Estimates for ideal, clean interfaces

orthorhombic AuSn4(001) covered by delafossite PtCoO2(11-20) was studied in estimated r2SCAN+rVV10, where its work of separation W_sep equals 1.77 J m⁻².